Estimates, from a fitted model

ML-estimated melting point [kelvin]:
TbSc4Fe 1200
CsCeGeS4 1400
NbCuNi2 (space group Fm-3m) 1400
K3LaCl6 940
NaMgSiHO4 1300
K3EuF6 1200
HfC6 2300
DyPtSBr5 770
CaSnCl4 (space group Pbcn) 640
La2Pt3Se2 1700
Hg2HfS4 1200
Pr5Ga5Sn 1500
Ce4FeMg 760
Co3Pb2Se2 1000
PrErO3 2400
As2CO5 540
K3Sb2I9 770
BiPO3 930
BaPb7W2O15 1200
V5O3 2200
RuCu2 1400
K3NdP2 1200
Tm26Ru8Ge9 1700
Ca0.7Sr0.3F2 1600